Surrogate-model predictions

4H-silicon carbide (space group P6_3mc, No. 186), Au–vacancy pair moving on the Si sublattice, q=+1; surrogate r2SCAN; migration barrier 3.93 eV